These calculated values have been blurred a little, so none is exact

According to approximate HSE06, the fluorine-hydrogen pair (F$_\text{O}$–H$_\text{i}$) in ferroelectric orthorhombic hafnium oxide has a transition level above valence band (0/-2) of 5.66 eV.